ML-r2SCAN+rVV10 gives PoGeSe [No. 11] an imaginary part of the interband dielectric function at 1.25 eV of 18.1.

ML-r2SCAN gives LaH3Ga4 [P4/mmm] an imaginary part of the interband dielectric function at 1.25 eV of 38.2.